Surrogate-model predictions

With ML-predicted HSE06, we obtain for the Al_Hf-Hf_i complex in monoclinic HfO2 (P21/c) a pair binding energy at total charge 0 of 1.32 eV. With ML-HSE06, we obtain for a single Mn interstitial and the Cu_i defect side by side in 4H-SiC a reaction energy gain for Cu_i(+1) + Mn_i(+1) → Cu_i–Mn_i(+2) of 0.27 eV. With ML-estimated HSE06, we obtain for Hf on Ga's site next to In on Ga's site in wurtzite GaN a binding energy with the Fermi level at mid-gap of 0.02 eV. Calculations on Al on N's site next to a vacancy of N in wurtzite AlN with estimated HSE06 (remark: shallow levels aren't counted) yield a transition level above valence band (0/-1) of 3.99 eV.